Sr2YMg2InRh (space group P-62m, no. 189) by ML-r²SCAN => bulk modulus B 39.1 GPa
BaMg3Zr16NiSn9Pt (space group P3m1, no. 156) by ML-r²SCAN => bulk modulus B 91 GPa
Li2BeGeO4 (space group I-42m, no. 121) by ML-r²SCAN => bulk modulus B 121 GPa
HfZrMn4B4 (space group P4/mmm, no. 123) by ML-r²SCAN => bulk modulus B 181 GPa
Zr4CuAg3 (space group Pmm2, no. 25) by ML-r²SCAN => bulk modulus B 111 GPa
Ca3HfTi2O9 (space group P-3m1, no. 164) by ML-r²SCAN => bulk modulus B 184 GPa
Na9Li3In8Au12 (space group F-43m, no. 216) by ML-r2SCAN+rVV10 => bulk modulus B 56 GPa
Mn2Y2Sb3 (space group Cmcm) by ML-r²SCAN => bulk modulus B 63 GPa
Fe9CdAl2 (space group P4/mmm) by ML-r²SCAN => bulk modulus B 146 GPa
Cu2FeInO4 (space group P-3m1, no. 164) by ML-r2SCAN+U => bulk modulus B 148 GPa
SrPrCo4P4 (space group P4/mmm, no. 123) by ML-r²SCAN => bulk modulus B 102 GPa
CuSnP (space group C2/m, no. 12) by ML-r2SCAN+rVV10 => bulk modulus B 61 GPa